Approximate values from a learned model for materials that may not exist (not calculations):

compound & space group & method & B [GPa] \\
\hline
C9H10Cl2O & Cc & ML-r2SCAN+rVV10 & 10 \\